Estimates, from a fitted model

# ML-estimated formation energy [eV/atom]; ML-estimated thermal conductivity [W/m·K]; ML-estimated incompressibility [GPa]; ML-estimated volume per atom V₀ [Å³/atom]
Cs2Bi6Pt6CO24: -1.1, 1.73, 89, 14.60
TbCoS3: -1.4, 2.29, 89, 17.92
NdS<sub>6</sub>: -0.9, 1.32, 24.7, 23.8
GdAs2: -1.1, 2.29, 75, 22.4
Lu(BiS<sub>2</sub>)<sub>3</sub>: -0.76, 0.73, 46.9, 24.5
NiGa<sub>3</sub>: -0.31, 31.7, 102, 15.43
Yb6Ru23: -0.10, 16.9, 212, 15.93
SeF<sub>6</sub> (selenium(VI) fluoride): -1.6, 1.47, 6.9, 14.77
KClO<sub>2</sub>F<sub>2</sub> (Cmcm): -1.1, 0.90, 13.8, 16.99
Si<sub>3</sub>Ru: -0.28, 13.6, 166, 13.96
Cr2Cu2O5: -1.7, 5.1, 152, 10.15
Be<sub>2</sub>Ge: -0.09, 41.6, 101, 12.40
Mo<sub>3</sub>O<sub>7</sub>Cl<sub>4</sub>: -1.6, 2.59, 19.5, 19.08
SCl4: -0.30, 1.33, 7.4, 28.2
GdPd2: -0.9, 16.8, 122, 18.41
NdIr: -0.61, 22.9, 108, 21.7
MnPd<sub>2</sub>: -0.35, 45.9, 142, 14.94
Cd<sub>2</sub>C: 0.58, 16.7, 94, 16.28
Rb<sub>2</sub>Mo<sub>3</sub>O<sub>10</sub> (dirubidium trimolybdate): -2.1, 2.03, 23.6, 17.31
Ho<sub>2</sub>NiGe<sub>4</sub>O<sub>12</sub>: -2.4, 2.95, 129, 12.63
TiGa<sub>2</sub>: -0.44, 27.4, 108, 15.83
Ni<sub>2</sub>Sn: -0.23, 29.7, 156, 13.53
Cu<sub>10</sub>Y<sub>7</sub>: -0.26, 15.6, 75, 19.48
LaNbC: -0.47, 9.0, 102, 19.34